Calculated results with some random noise added

Formula & Symmetry & Case & Functional & Remark & Result \\
\hline
TiO2 & I41/amd & Li migration by the interstitial mechanism, anatase, charge +1 & approximate HSE06 hybrid DFT & - & barrier to long-range migration in three dimensions 0.6 eV \\
hexagonal La$_{2}$O$_{3}$ & #164 & migration of the vanadium interstitial, 2+ charge state, unpaired electrons: 3 & approximate r2SCAN meta-GGA & The lowest form's or the saddle's largest moves, in the smaller cell and then in HSE06, add up to over 0.8 Å, so HSE06's value is less sure & ΔE$_{m}$ for migration in the (0 0 1) plane 2.03 eV \\
zinc blende ZnS & #216 & diffusion of Zn-site Ti via Zn vacancies, neutral charge state & approximate HSE06 hybrid DFT & - & barrier to long-range migration in three dimensions 1.19 eV \\
HfO2 & P21/c & F migration by the interstitial mechanism, monoclinic, charge +1 & approximate HSE06 hybrid DFT & The r2SCAN search in 96 sites also met a path whose top is at only about 1.8 eV; At the highest saddle the closed shell isn't the lowest electronic state; If the spin changes on the way, to 2 unpaired electrons, the barrier in r2SCAN could be as low as 1.86 eV; If the spin changes on the way, to 2 unpaired electrons, the barrier in HSE06 could be as low as 2.31 eV & ΔE$_{m}$ for migration in the (1 0 0) plane 3.4 eV \\